Calculated results with some random noise added

When Zr on interstitial sites in the +4 charge state in HfSiO4 (zircon-type) is calculated with approximate HSE06, the energy barrier for diffusion (excluding formation) (along [0 0 1]) is 1.7 eV.
We ran approximate HSE06 on interstitial indium diffusion in SnO (P4/nmm) (tetragonal, charge +1) and found that its long-range migration barrier (within the (0 0 1) plane) is 0.6 eV.